Surrogate-model predictions

2H-WS2, 1NN complex of the Mo-on-W substitution with one Be atom in place of a host W atom by ML-predicted HSE06 (remark: shallow levels aren't counted) -> position of the 0/-1 level above the VBM 0.27 eV
anatase (TiO2), 1NN complex of one Ca atom in place of a host Ti atom with Y occupying one Ti site by ML-HSE06 (remark: shallow levels aren't counted) -> transition level for 0/-1 relative to the VBM 1.06 eV
In0.5Ga0.5As, with In and Ga in alternate (001) planes (the real alloy is mostly random), interstitial Co and substitutional Be on the Ga site side by side by ML-estimated HSE06 -> stabilization energy of the pair in Be_Ga(-1) + Co_i(+2) → Be_Ga–Co_i(+1) 0.85 eV
β-Ga2O3, Na on the Ga sublattice next to Cl at a site normally held by O by ML-estimated HSE06 -> binding energy of the complex formed via Cl_O(+1) + Na_Ga(-2) → Cl_O–Na_Ga(-1) 1.29 eV
MgO in Fm-3m, Li atom at an interstitial site beside C replacing an O atom by ML-estimated HSE06 -> binding energy of the +5 complex -1.11 eV
bixbyite Y2O3, Fe in place of one Y atom next to a N atom occupying an O site by ML-predicted HSE06 (remark: shallow levels aren't counted) -> +3/+2 ionization level above the VBM 1.5 eV
beta-Si3N4 in P63/m, complex of Mg substituting for Si and Te in place of one N atom by ML-predicted HSE06 (remark: shallow levels aren't counted) -> +2/+1 level, VBM-referenced 0.99 eV
wurtzite ZnO, single K interstitial next to C occupying one Zn site by estimated HSE06 -> complex binding energy, C_Zn(+2) + K_i(+1) → C_Zn–K_i(+3) -0.37 eV
CdTe in F-43m, vacancy-mediated Ca diffusion, zinc-blende, on Cd's site, paired with a vacancy of Cd, charge -2 by surrogate r2SCAN -> diffusion barrier 1.24 eV
m-HfO2, As on Hf's site next to Zr on Hf's site by ML-predicted HSE06 (remark: shallow levels aren't counted) -> -1/-3 thermodynamic level below the CBM 0.86 eV
wurtzite AlN, C on N's site next to In on Al's site by ML-predicted HSE06 -> binding energy (Fermi level at the valence band's top) 0.85 eV
wurtzite GaN, F at a site normally held by N immediately neighbouring one W atom in place of a host Ga atom by ML-estimated HSE06 -> binding energy (positive if they attract) (F_N(+2) + W_Ga(+1) → F_N–W_Ga(+3)) -0.77 eV
monoclinic ZrO2, extra, interstitial H atom next to a Ni_i interstitial by surrogate HSE06 (remark: shallow levels aren't counted) -> ε(+3/+2) above the valence band maximum 2.08 eV
SiC, Au_Si-V_Si pair, q = +1, 4H by ML-predicted HSE06 -> migration energy 4.26 eV
Si2N2O in Cmc21, tin migration by the interstitial mechanism, orthorhombic, charge +2 by surrogate HSE06 -> migration barrier 0.91 eV
zircon, ZrSiO4, V_Si vacancy paired with a C_i interstitial by estimated HSE06 -> binding energy (positive if they attract) (v_Si(0) + C_i(+2) → v_Si–C_i(+2)) 6.56 eV
bixbyite In2O3 in Ia-3, Ge on the In sublattice in the first coordination shell of a single Ca atom replacing In by estimated HSE06 -> binding energy (positive if they attract) (Ca_In(0) + Ge_In(+1) → Ca_In–Ge_In(+1)) 0.4 eV
garnet Y3Al5O12, substitutional C on the O sublattice diffusing with a O vacancy carrying total charge 0 by ML-HSE06 -> migration barrier 1.83 eV
rhombohedral LiTaO3, interstitially diffusing S in the -2 charge state by surrogate r2SCAN -> activation energy for migration 1.14 eV
SiGe, ordered as zinc blende (the real alloy is random), beryllium atom occupying a silicon site paired with a Re_Si substitution by ML-estimated HSE06 (remark: shallow levels aren't counted) -> (0/-1) level measured from the valence band maximum 0.61 eV
SrTiO3 in I4/mcm, Re migration by the interstitial mechanism, tetragonal, charge +1 by surrogate r2SCAN -> migration barrier 1.92 eV
Si in Fd-3m, Be interstitial [0], diamond-cubic by ML-estimated HSE06 -> migration barrier 0.67 eV
2H-WSe2, nearest-neighbour configuration of the Zn_W substitutional defect and the C_i defect by ML-predicted HSE06 -> binding energy for Zn_W(-2) + C_i(+2) → Zn_W–C_i(0) 2.56 eV
cuprite (Cu2O), Br_O-Cr_i pair by ML-predicted HSE06 -> binding energy (positive if they attract) (Br_O(+1) + Cr_i(+1) → Br_O–Cr_i(+2)) -0.28 eV
diamond, interstitial H next to interstitial Li by ML-HSE06 -> pair binding energy at total charge 0 3.09 eV
bixbyite Sc2O3, Li_Sc-C_i pair by surrogate HSE06 (remark: shallow levels aren't counted) -> -2/-3 thermodynamic level (from VBM) 4.9 eV
alpha-quartz SiO2 in P3221, Zr on Si's site next to interstitial C by surrogate HSE06 (remark: shallow levels aren't counted) -> -1/-2 ionization level above the VBM 5.64 eV
hexagonal GeO2, W on Ge's site next to a vacancy of Ge by surrogate HSE06 (remark: shallow levels aren't counted) -> transition level for +2/+1 relative to the VBM 1.93 eV
zinc-blende GaSb, Si occupying one Sb site adjacent to Mg on the Ga sublattice by ML-estimated HSE06 (remark: shallow levels aren't counted) -> -1/-2 transition level relative to the CBM (downward) 0.56 eV
cassiterite (SnO2), K on Sn's site next to Sn on O's site by estimated HSE06 -> binding energy (positive if they attract) (K_Sn(-3) + Sn_O(+2) → K_Sn–Sn_O(-1)) 4.11 eV
HfZrO4 in Pc, Be on Hf's site next to Y on Hf's site, an ordered alloy by ML-estimated HSE06 -> association energy for Be_Hf(-2) + Y_Hf(-1) → Be_Hf–Y_Hf(-3) -0.05 eV
crystalline InGaZnO4, with Ga and Zn ordered in rows, Li on In's site next to Sn on In's site by ML-predicted HSE06 -> pair binding energy (Li_In(+1) + Sn_In(+1) → Li_In–Sn_In(+2)) -0.14 eV